Approximate values from a learned model for real and hypothetical materials (not first-principles results):

According to ML-r²SCAN, tetragonal AuNi₂Rh₂ (P4/mbm) has an Im ε_inter at ħω = 3 eV of 12.9.

According to ML-r²SCAN, orthorhombic Ca₂Mg₄Er (Cmmm) has an Im ε_inter at ħω = 3 eV of 6.07.

According to ML-r²SCAN, rhombohedral ZnCo₈Nb₃ (R3m) has an Im ε_inter at ħω = 3 eV of 21.8.

At the ML-r²SCAN level, LaScRu4 (F-43m) shows an Im ε_inter at ħω = 3 eV of 16.2.

According to ML-r²SCAN, monoclinic Ga₂Ni₃Ge₂ (C2/m) has an Im ε_inter at ħω = 3 eV of 13.4.

At the ML-r²SCAN level, monoclinic Ta₃Nb₄Si₈MoP₈ (Cm) shows an Im ε_inter at ħω = 3 eV of 21.7.

At the ML-r²SCAN level, tetragonal CaPdO₅Ge (I4/mmm) shows an Im ε_inter at ħω = 3 eV of 3.40.

At the ML-r²SCAN level, trigonal SnCdBa (P3m1) shows an Im ε_inter at ħω = 3 eV of 12.8.

According to ML-r²SCAN, Sr3CaAg (Cm) has an Im ε_inter at ħω = 3 eV of 2.17.

According to ML-r²SCAN, MgRh3Ga2 (C2/m) has an Im ε_inter at ħω = 3 eV of 11.3.

According to ML-r²SCAN, orthorhombic CoMg₄La (Pmma) has an Im ε_inter at ħω = 3 eV of 10.3.

According to ML-r²SCAN+rVV10, monoclinic CaInSr₂P (P2₁/m) has an Im ε_inter at ħω = 3 eV of 6.80.

According to ML-r²SCAN, Ni2Cu3Al3 (R-3m) has an Im ε_inter at ħω = 3 eV of 12.9.

According to ML-r²SCAN, monoclinic In₅Zn₂Hf₄ (P2/m) has an Im ε_inter at ħω = 3 eV of 17.6.

At the ML-r²SCAN level, Y5Lu5SnBiN4 (Pnma) shows an Im ε_inter at ħω = 3 eV of 9.4.

According to ML-r²SCAN, cubic Au₂MnZr (Fm3̄m) has an Im ε_inter at ħω = 3 eV of 10.7.

According to ML-r²SCAN, rhombohedral ZnAg₂B₂P₂Ru₃ (R3m) has an Im ε_inter at ħω = 3 eV of 14.6.

At the ML-r²SCAN level, monoclinic Mo₁₆Cr₆Hf₈O₃ (C2/m) shows an Im ε_inter at ħω = 3 eV of 22.4.

At the ML-r²SCAN+rVV10 level, cubic HfScBa₂Se₆ (Fm3̄m) shows an Im ε_inter at ħω = 3 eV of 6.37.

According to ML-r²SCAN, tetragonal Nb₂YSi₂ (I4/mmm) has an Im ε_inter at ħω = 3 eV of 17.0.

At the ML-r²SCAN level, hexagonal Au₆Sn₃La₄Ca₆ (P6₃/mmc) shows an Im ε_inter at ħω = 3 eV of 7.9.

At the ML-r²SCAN level, tetragonal AuIrYGe₂ (I4̄m2) shows an Im ε_inter at ħω = 3 eV of 11.6.

According to ML-r²SCAN+rVV10, orthorhombic RhY₂S (Cmcm) has an Im ε_inter at ħω = 3 eV of 8.0.

According to ML-r²SCAN, tetragonal Ir₄Ru (I4/m) has an Im ε_inter at ħω = 3 eV of 20.2.